Q: What does ML-r²SCAN+rVV10 give for BL Nb2AgI4 (remark: this method failed a lab check)?
A: The work of separation is 0.256 J/m².